Surrogate-model predictions

surrogate r2SCAN+rVV10 gives tetragonal CuAu(110) covered by hexagonal Nb<sub>3</sub>Se<sub>4</sub>(10-10) a work of separation of 1.52 J/m².
surrogate r2SCAN+rVV10 predicts that cubic Ca(110) covered by orthorhombic Ag<sub>3</sub>Sn(100) has a work of separation of 1.81 J/m².
surrogate r2SCAN+rVV10 predicts that I4/mmm Gd2BiO2(103) on P4/mmm NbIr(110) has a work of separation of 2.65 J/m².
surrogate r2SCAN+rVV10 predicts that trigonal CaZn<sub>2</sub>As<sub>2</sub>(0001) covered by bcc Li(111) (remark: this method failed a lab check: work of separation) has a work of separation of 1.5 J/m².
surrogate r2SCAN+rVV10 gives P6222 CrSi2(10-10) on P42/mnm NiF2(110) a work of separation of 1.19 J/m².
surrogate r2SCAN+rVV10 predicts that P4/mmm FePd(101) on Fm-3m Co2FeAl(111) has a work of separation of 3.88 J/m².
surrogate r2SCAN+rVV10 predicts that orthorhombic BaPd(010) covered by trigonal Co<sub>2</sub>AlSi<sub>2</sub>(11-20) has a work of separation of 1.5 J/m².
surrogate r2SCAN+rVV10 predicts that tetragonal FePt(100) covered by hexagonal V<sub>2</sub>AlC(10-10) has a work of separation of 3.25 J/m².
surrogate r2SCAN+rVV10 gives Fd-3m YNi2(100) on Aea2 Si2CN4(100) (remark: this method failed a lab check: work of separation) a work of separation of 2.05 J/m².
surrogate r2SCAN+rVV10 gives L12 VRh<sub>3</sub>(100) covered by orthorhombic Zr<sub>2</sub>Se(100) a work of separation of 3.48 J/m².
surrogate r2SCAN+rVV10 predicts that TiO<sub>2</sub>(101) [I4<sub>1</sub>/amd] covered by TaN(11-20) [P-6m2] (remark: this method failed a lab check: work of separation) has a work of separation of 2.84 J/m².
surrogate r2SCAN+rVV10 gives cubic Yb(110) covered by hexagonal Nb<sub>2</sub>GaC(10-10) a work of separation of 1.77 J/m².